Na5Ca2USe7 (Fm-3m) by ML-HSE06 → estimated band gap 2.07 eV
Si<sub>2</sub>Sn<sub>3</sub>GePb<sub>6</sub>O<sub>24</sub> (P-3, trigonal) by ML-HSE06 → estimated band gap 1.52 eV
Y<sub>2</sub>PtSe<sub>4</sub> (P4<sub>2</sub>/n, tetragonal) by ML-HSE06 → estimated band gap 1.37 eV
Na<sub>2</sub>LiNp<sub>3</sub>S<sub>6</sub> (C2/m, monoclinic) by ML-DD-r2SCANH with spin-orbit coupling → estimated band gap 1.30 eV
PON<sub>3</sub>F<sub>2</sub> (P-1, triclinic) by ML-HSE06 → estimated band gap 6.24 eV
LiAsSeS (Pm, monoclinic) by ML-HSE06 → estimated band gap 0.63 eV
Mg5ZnO6 (C2/m) by ML-HSE06 → estimated band gap 5.62 eV
Ti<sub>7</sub>NbN<sub>8</sub> (P6<sub>3</sub>/mmc, hexagonal) by ML-HSE06 → estimated band gap 0.00 eV
Na<sub>5</sub>ScO<sub>5</sub> (C2/m, monoclinic) by ML-HSE06 → estimated band gap 3.34 eV
CoO6Sr2Ta (No. 194) by ML-HSE06 → estimated band gap 4.00 eV
GdHBrCl (P-3m1, trigonal) by ML-HSE06 → estimated band gap 4.82 eV
AgAl<sub>3</sub>As<sub>2</sub>S<sub>2</sub> (P-4m2, tetragonal) by ML-GW (G0W0@r2SCAN) → estimated band gap 2.59 eV